Rough figures, taken from calculations and perturbed at random

We ran approximate HSE06 on silicon in place of one scandium atom paired with a missing oxygen atom in cubic Sc2O3 and found that its transition level above valence band (+1/-1) is 4.8 eV.